# Estimates from a network trained on simulations for materials that may not exist

ML-HSE06 + spin-orbit coupling run on AlGaSb (Al content 68.75%)/Al₀.₈₁₂₅Ga₀.₁₈₇₅As₀.₁₈₇₅Sb₀.₈₁₂₅ interface, strained to GaSb (001) (remark: this method failed a lab check) finished: CBO (Al₀.₈₁₂₅Ga₀.₁₈₇₅As₀.₁₈₇₅Sb₀.₈₁₂₅ relative to Al₀.₆₈₇₅Ga₀.₃₁₂₅Sb) = -0.09 eV
ML-HSE06 + spin-orbit coupling run on In0.5Ga0.5As/Cd0.8125Mg0.1875S on InP(110) (remark: this method failed a lab check) finished: CBO (Cd₀.₈₁₂₅Mg₀.₁₈₇₅S relative to In₀.₅Ga₀.₅As) = 0.21 eV
ML-HSE06 + spin-orbit coupling run on InAlP (In content 25%)/In₀.₆₂₅Al₀.₃₇₅P₀.₃₇₅Sb₀.₆₂₅ interface, strained to GaAs (001) (remark: this method failed a lab check) finished: CBO (In₀.₆₂₅Al₀.₃₇₅P₀.₃₇₅Sb₀.₆₂₅ relative to In₀.₂₅Al₀.₇₅P) = 0.08 eV
ML-HSE06 + spin-orbit coupling run on SiGe (Ge content 18.75%)/Al₀.₅Ga₀.₅As₀.₅P₀.₄₃₇₅Sb₀.₀₆₂₅ interface, strained to Si₀.₅Ge₀.₅ (110) (remark: this method failed a lab check) finished: CBO (Al₀.₅Ga₀.₅As₀.₅P₀.₄₃₇₅Sb₀.₀₆₂₅ relative to Si₀.₈₁₂₅Ge₀.₁₈₇₅) = 0.33 eV
ML-r²SCAN+rVV10 run on AuIn₂(111)/1L-MoSi₂N₄ finished: work of adhesion W_adh for rigid separation = 0.29 J m⁻²
ML-DFT-r2SCAN run on SrBaFePaO₆ (P2₁), (112̄) surface plane finished: surface energy γ = 1.06 J m⁻²
ML-DFT-r2SCAN run on LiNi3Mo2Ir6Rh4 (I-4m2) finished: Drude plasma energy ħΩ_p = 3.99 eV
ML-r²SCAN and HSE06 run on AcYS₈ (P2₁/c) finished: high-frequency dielectric constant ε∞ = 5.50
ML-r²SCAN with HSE06 band edges run on Pt₃Pb on AlGaSb₂(001) (remark: this method failed a lab check) finished: Schottky barrier to the conduction band = 0.52 eV
ML-r²SCAN+rVV10 run on C8H5NO3 (P1) finished: K0 = 14.8 GPa
ML-r²SCAN+rVV10 run on GdTiO₃Cl (C2/m) (remark: without LO-TO splitting) finished: highest-frequency Γ mode without LO–TO splitting = 766 1/cm
ML-r²SCAN+rVV10 run on Ag2ThCl6 (C2/m) finished: formation energy per atom = -1.71 eV atom⁻¹
ML-DFT-HSE06 run on ErBiCl₆ (C2) (remark: 4f levels left out) finished: predicted Eg = 5.14 eV
ML-r²SCAN with HSE06 band edges run on YH₂ on ZnS(001) (remark: this method failed a lab check) finished: Schottky barrier to the conduction band = 0.69 eV
ML-r²SCAN+rVV10 run on Cu(111) on BaO(110) (rock salt structure) (remark: this method failed a lab check) finished: work of interfacial separation per unit area = 1.04 J m⁻²
ML-DFT-r2SCAN run on Hf3Ge2P5N5O15 (P212121) finished: predicted Eg = 4.36 eV
ML-r²SCAN+U run on rutile RuO₂, (100) surface plane finished: VBM depth below vacuum = 6.20 eV
ML-DFT-r2SCAN run on CaPtIn₅ (P4/mmm) finished: elastic shear modulus = 28.2 GPa
ML-DFT-r2SCAN run on AcCr₂Re₂H₁₀ (Cmc2₁) finished: bulk resistivity at room temperature = 104 uOhm cm
ML-DFT-r2SCAN run on AlNi4SiZn2 (R3m) finished: formation energy per atom = -0.40 eV atom⁻¹
ML-r²SCAN with HSE06 band edges run on TiPdGe on c-BN(110) (remark: this method failed a lab check) finished: Schottky barrier to the conduction band = 3.09 eV
ML-DFT-r2SCAN run on RbCd₂MnO₄(OH)₄ (P1̄) finished: elastic shear modulus = 11.5 GPa
ML-DD-RSH-CAM run on CdIn2PbP4 (I-4), interstitial H (remark: further charges may be stable) finished: transition level ε(+/0) measured from the VBM = 0.69 eV
ML-DFT-r2SCAN run on (Lu,Ta)Ox-inserted amorphous SiO₂/HfO₂ (inserted cations: 75% Lu, 25% Ta) (remark: a learned potential made the glass; this method failed a lab check; the HfO2 is largely crystalline) finished: Vt shift = -0.140 V
ML-r²SCAN+rVV10 with HSE06 band edges run on Pb(001) on C(110) (diamond type) finished: Schottky barrier to the conduction band = 4.09 eV
ML-r²SCAN on a learned potential's paths run on Ba₂CaUO₆ (Fm3̄m), Ca diffusing interstitially, ion charge: 2, path: the easiest finished: activation barrier for hopping = 0.59 eV
ML-r²SCAN+rVV10 run on orthorhombic TiSi(001) on top of trigonal Pd₃P₂S₈(0001) (remark: this method failed a lab check) finished: interface separation energy = 0.91 J m⁻²
ML-DFT-r2SCAN run on Ba₅Au₃ (C2/m) finished: Drude plasma energy ħΩ_p = 1.93 eV
ML-r²SCAN+U run on BaCoCuSe₂O₇ (P4̄2₁m), at T = 300 K finished: phonon thermal conductivity of the isotopically pure crystal = 1.19 W m-1 K-1
ML-DFT-PBEsol run on HoNiSi (P6̄2m) (remark: 4f levels left out) finished: predicted Eg = 0.00 eV
ML-r²SCAN+rVV10 run on fcc Cu(110) on top of tetragonal BaSrTi₂O₆(100) [perovskite (110)] (remark: this method failed a lab check) finished: interface separation energy = 1.20 J m⁻²
ML-DFT-r2SCAN run on LiHf₆Zr₁₀O₂₉N (P1) finished: mean linear CTE at 300 K = 7.2 10⁻⁶/K